Machine-learning estimates, not calculations

1. AlN (P63mc), Mn migration by the vacancy mechanism, wurtzite, on Al's site, paired with a vacancy of Al, charge -2: surrogate r2SCAN meta-GGA migration barrier 2.59 eV
2. SnO2 (stannic oxide) (P4_2/mnm), Ge hopping between interstitial positions, rutile, charge state +4: estimated r2SCAN meta-GGA migration barrier 0.53 eV